{"compound": "orthorhombic intermetallic Ti3CuGa2", "space_group": "Cmmm", "method": "ML-DFT (r2SCAN)", "bulk modulus B_0 [GPa]": 129}